# Properties predicted by machine learning for materials that may not exist (not first-principles results)

Crystal; Method; Remark; Static dielectric constant
glassy C0.36As0.29Ge0.25Se0.1; ML-r2SCAN; a learned potential made the glass; 14.6
glassy ZrSiOx (Zr:Si = 82:18); ML-r2SCAN; a learned potential made the glass; 19.3